Estimates for ideal, clean interfaces

[ML-r²SCAN+rVV10] Pnnm Pd2B(010) on Pm-3m KZnF3(100) (remark: this method failed a lab check: work of separation): interfacial work of separation = 0.84 J/m²
[ML-r²SCAN+rVV10] Pm-3m CoAl(110) on R-3m PtCoO2(01-12): interfacial work of separation = 2.98 J/m²
[ML-r²SCAN+rVV10] P63mc CdS(10-10) grown on Fm-3m PbS(100): interfacial work of separation = 0.46 J/m²
[ML-r²SCAN+rVV10] Fm-3m TiN(100) grown on F-43m YNiSb(100) (remark: this method failed a lab check: work of separation): interfacial work of separation = 1.52 J/m²
[ML-r²SCAN+rVV10] Cmc21 MoP2(010) grown on P-31m CaSb2O6(11-20) (remark: this method failed a lab check: work of separation): interfacial work of separation = 2.42 J/m²
[ML-r²SCAN+rVV10] Pm-3m MgAu(110) on P4/nmm BaHBr(001) (remark: this method failed a lab check: work of separation): interfacial work of separation = 0.38 J/m²
[ML-r²SCAN+rVV10] Pm-3m NdCd(100) grown on P63/mcm Zr5Ge3(10-10): interfacial work of separation = 2.79 J/m²
[ML-r²SCAN+rVV10] Pm-3m NdZn(100) grown on I-4 Cu2ZnGeTe4(001) (remark: this method failed a lab check: work of separation): interfacial work of separation = 2.56 J/m²
[ML-r²SCAN+rVV10] Fm-3m La(110) grown on P-62m TaN(10-11): interfacial work of separation = 3 J/m²
[ML-r²SCAN+rVV10] P-3m1 SrZn2P2(0001) on Fm-3m TbN(100): interfacial work of separation = 1.14 J/m²
[ML-r²SCAN+rVV10] P-62m TaN(10-11) grown on R-3m Bi(01-12): interfacial work of separation = 1.39 J/m²
[ML-r²SCAN+rVV10] Fm-3m RbF(100) grown on P4/nmm ThOS(001): interfacial work of separation = 0.35 J/m²
[ML-r²SCAN+rVV10] Pm-3m ThRh3(100) on P4/nmm CaHCl(001) (remark: this method failed a lab check: work of separation): interfacial work of separation = 0.58 J/m²
[ML-r²SCAN+rVV10] Fm-3m Pt(110) grown on F-43m GaAs(111)A (remark: this method failed a lab check: work of separation): interfacial work of separation = 3.26 J/m²
[ML-r²SCAN+rVV10] Cmcm CrB(111) grown on C2/m HgCdO2(100) (remark: this method failed a lab check: work of separation): interfacial work of separation = 1.77 J/m²
[ML-r²SCAN+rVV10] Pm-3m NdCd(100) grown on Pm-3m SrTiO3(100) (remark: this method failed a lab check: work of separation): interfacial work of separation = 3.17 J/m²
[ML-r²SCAN+rVV10] I4/mcm AgAuF4(100) grown on Pa-3 RuS2(100): interfacial work of separation = 0.99 J/m²
[ML-r²SCAN+rVV10] I4/mmm Pt2Si(100) on Pnnm In4Se3(010) (remark: this method failed a lab check: work of separation): interfacial work of separation = 1.32 J/m²
[ML-r²SCAN+rVV10] I4/mcm W2B(101) grown on Cmce BaSiN2(010) (remark: this method failed a lab check: work of separation): interfacial work of separation = 0.82 J/m²
[ML-r²SCAN+rVV10] Cmcm YGe3(010) grown on P4/nmm HfSiS(001): interfacial work of separation = 1.51 J/m²
[ML-r²SCAN+rVV10] Pm-3m Cu3Au(100) grown on P42/nmc ZrO2(100) (remark: this method failed a lab check: work of separation): interfacial work of separation = 1.44 J/m²
[ML-r²SCAN+rVV10] I4/mcm W5Si3(110) grown on P-3m1 Ta2C(01-11): interfacial work of separation = 4.19 J/m²
[ML-r²SCAN+rVV10] P42/mnm TiO2(110) grown on Fm-3m Mg2Ge(110): interfacial work of separation = 1.74 J/m²
[ML-r²SCAN+rVV10] P6/mmm YCu5(10-10) grown on C2/m CuAl(10-1): interfacial work of separation = 3.25 J/m²
[ML-r²SCAN+rVV10] Cmcm NiB(010) grown on Pm-3m YMg(100): interfacial work of separation = 2.95 J/m²
[ML-r²SCAN+rVV10] P213 CoSi(111) on Pm-3m RbCaF3(100) (remark: this method failed a lab check: work of separation): interfacial work of separation = 0.88 J/m²
[ML-r²SCAN+rVV10] RuAl(110) on baddeleyite-type ZrO2(−111) (remark: this method failed a lab check: a work of adhesion's change between two substrates): interfacial work of separation = 1.53 J/m²
[ML-r²SCAN+rVV10] P3121 AlPO4(10-10) grown on I41/a CaMoO4(101): interfacial work of separation = 0.89 J/m²
[ML-r²SCAN+rVV10] P-3c1 Mg4Nb2O9(0001) on R-3 MgTiO3(0001): interfacial work of separation = 2.59 J/m²
[ML-r²SCAN+rVV10] P-3m1 Ta2C(10-10) grown on P-3m1 SrMg2Bi2(10-11) (remark: this method failed a lab check: work of separation): interfacial work of separation = 2.13 J/m²
[ML-r²SCAN+rVV10] I4/mcm Ta2Ni(110) grown on Pnnm OsP2(101) (remark: this method failed a lab check: work of separation): interfacial work of separation = 4.73 J/m²
[ML-r²SCAN+rVV10] P4/mmm CuAu(101) grown on I-42d AgAlTe2(110) (remark: this method failed a lab check: work of separation): interfacial work of separation = 1.27 J/m²